Machine-learning estimates, not calculations

the LuPd(100) [Pm-3m]/LaSe(100) [Fm-3m] interface was studied in ML-predicted r2SCAN+rVV10, where its work of separation W_sep equals 1.53 J m-2.